Machine-learning estimates, not calculations

monoclinic HfO2, Hf-on-O substitution with one N atom in place of a host O atom as its nearest neighbour / ML-predicted HSE06 / Fermi-level-dependent binding energy at the conduction band's bottom -0.06 eV
zinc-blende GaP (space group F-43m), Be on Ga's site next to interstitial Na / ML-HSE06 / fixed-charge binding energy (q = 0) 0.49 eV
4H-SiC, Cr_Si substitution next to In in place of one C atom / surrogate HSE06 (remark: shallow levels aren't counted) / thermodynamic 0/-1 level above the valence band 1.88 eV
Y3Al5O12 (space group Ia-3d), Co migration by the interstitial mechanism, garnet, charge +1 / ML-predicted r2SCAN / migration enthalpy 0.64 eV
diamond-cubic Ge (space group Fd-3m), Li_i interstitial beside a Li_i interstitial / ML-estimated HSE06 / binding energy evaluated at mid-gap -0.24 eV
diamond cubic Si (space group Fd-3m), vacancy of Si next to interstitial vanadium (V, which isn't a vacancy) / ML-predicted HSE06 / binding energy (positive if they attract) (Fermi level at mid-gap) 2.65 eV
β-Ga2O3, interstitial Cr next to interstitial Mn / estimated HSE06 (remark: shallow levels aren't counted) / transition level below conduction band (+4/+3) 2.25 eV
bixbyite In2O3, one Sn atom in place of a host In atom and Te on the O sublattice side by side / estimated HSE06 / reaction energy gain for Sn_In(+1) + Te_O(0) → Sn_In–Te_O(+1) 0.07 eV
zinc-blende ZnTe, single Zn vacancy as a nearest neighbour of Al at a site normally held by Zn / ML-predicted HSE06 (remark: shallow levels aren't counted) / ε(+1/0) above the valence band maximum 0.07 eV
cubic BAs, Ta on B's site next to interstitial F / surrogate HSE06 / binding energy (positive if they attract) (Ta_B(0) + F_i(-1) → Ta_B–F_i(-1)) 0.73 eV
monoclinic ZrO2 (space group P21/c), sodium substituting for zirconium beside a C_O substitution / ML-estimated HSE06 (remark: shallow levels aren't counted) / ε(+5/+3) referenced to the valence band edge 1.11 eV
Al (space group Fm-3m), Al-site Ni with an adjacent Al vacancy, fcc / ML-predicted r2SCAN / long-range migration barrier 0.93 eV
2H-MoS2 (space group P63/mmc), complex of a single B atom replacing Mo and an extra C atom between lattice sites at nearest-neighbour separation / ML-HSE06 (remark: shallow levels aren't counted) / ε(0/-1) − E_V 0.22 eV
hexagonal GaN, Nb on Ga's site next to a vacancy of Ga / ML-predicted HSE06 (remark: shallow levels aren't counted) / transition level below conduction band (+1/0) 2.2 eV
rutile GeO2 (space group P42/mnm), nearest-neighbour pair of an interstitial Cl atom and the Be interstitial / surrogate HSE06 (remark: shallow levels aren't counted) / ε(+3/+1) − E_V 2.11 eV
bulk hexagonal BN, single Y atom replacing B in the first coordination shell of one B atom in place of a host N atom / ML-HSE06 (remark: shallow levels aren't counted) / transition level for +1/0 relative to the VBM 2.19 eV
w-AlN, nearest-neighbour pair of the Co interstitial and a single O interstitial / ML-predicted HSE06 / binding energy when E_F lies at mid-gap 1.21 eV
tetragonal SrTiO3, N_O-V_O pair in charge state +3 / ML-predicted r2SCAN / migration barrier 1.03 eV
rock-salt MgO, one N atom in an interstitial position and the C_i defect side by side / surrogate HSE06 (remark: shallow levels aren't counted) / transition level above valence band (0/-1) 4.09 eV
Cu2O (space group Pn-3m), P on the O site next to a Re_Cu substitution / ML-estimated HSE06 / fixed-charge binding energy for P_O(-1) + Re_Cu(+2) → P_O–Re_Cu(+1) 1.78 eV
diamond, one Fe atom in an interstitial position and Al occupying one C site side by side / ML-HSE06 / binding energy (positive if they attract) (Fermi level at the conduction band's bottom) 0.35 eV
WSe2 (space group P63/mmc), Ta migration by the interstitial mechanism, bulk 2H, charge +1 / ML-predicted HSE06 / kinetic barrier to long-range diffusion 1.68 eV
zinc-blende GaSb (space group F-43m), Ta on Ga's site next to interstitial vanadium (V, which isn't a vacancy) / ML-predicted DFT-HSE06 (remark: shallow levels aren't counted) / (+/0) thermodynamic transition level above the valence band edge 0.59 eV
orthorhombic NiSi, substitutional Mn on the Si sublattice diffusing with a Si vacancy / ML-r2SCAN / energy barrier for diffusion (excluding formation) 1.72 eV